Crystal & Symmetry & Case & Theory & Remark & Result \\
\hline
cubic AgCaSb & F4̄3m & - & ML-HSE06 & - & high-frequency dielectric constant ε∞ 13 \\
O-terminated PtCoO₂(0001)/Ga(010) interface & - & - & ML-r2SCAN+rVV10 & this method failed a lab check & interfacial cleavage energy 2.8 J/m² \\
Ti2SIr2SnSi & C2/m & (111) surface & ML-r²SCAN & - & surface energy 1.3 J/m² \\
B5H11 & Cmme & (001) surface, from the bulk band edges & ML-r²SCAN & - & IP 7.5 eV \\
triclinic Ca₂O₁₀Si₂SnTi & P1̄ & Li-for-Ca substitution & ML-DD-RSH-CAM & further charges may be stable & (+1/0) level relative to the valence band maximum 1.5 eV \\
amorphous WO₃–BaO–SrO (49 mol% WO₃, 28 mol% BaO, 23 mol% SrO) & - & - & ML-r²SCAN & a learned potential made the glass & total dielectric constant (electronic + ionic) 11 \\
amorphous Se₇₈As₁₆Ge₆ & - & - & an ML model of a learned potential & - & mass per unit volume 4.1 g cm⁻³ \\
β-Ga₂O₃(100) covered by RuB₂ & - & - & ML-r2SCAN with HSE06 band edges & this method failed a lab check & n-type SBH 0.3 eV \\
Ba4AcYSc2Te8 & Pm & - & ML-HSE06 & - & estimated band gap 0.0 eV \\
amorphous HfO₂–TaLa interface & - & - & ML-r²SCAN & a learned potential made the glass; this method failed a lab check & effective metal work function 3.3 eV \\
amorphous SiO₂–La₂O₃–Al₂O₃–B₂O₃ (78 mol% SiO₂, 9.1 mol% La₂O₃, 9.1 mol% Al₂O₃, 3.7 mol% B₂O₃) & - & - & ML-r2SCAN+rVV10 & a learned potential made the glass & Young's modulus (Y) 67 GPa \\
cubic NbRuSb(110) contacted by cubic Ta(110), lattice match 2 & - & - & ML-r2SCAN+rVV10 with HSE06 band edges & this method failed a lab check & n-type SBH 0.3 eV \\
amorphous Sb₃₇Al₃₄Se₂₉ & - & - & ML-r2SCAN with HSE06's shift & a learned potential made the glass; this method failed a lab check & estimated Tauc band gap 1.0 eV \\
monoclinic CuGa₅S₈ & C2 & neutral S vacancy, S-rich growth conditions & ML-r2SCAN+rVV10 & - & formation enthalpy 2.2 eV \\
Zn(101̄0) contact to single-layer PbI₂ & - & - & ML-r2SCAN+rVV10 & - & unrelaxed separation energy per unit area 0.3 J/m² \\
tetragonal Al₉Ga₈La₆Rh₃Sn₄ & P4̄m2 & - & ML-r²SCAN & - & Drude plasma frequency 2.9 eV \\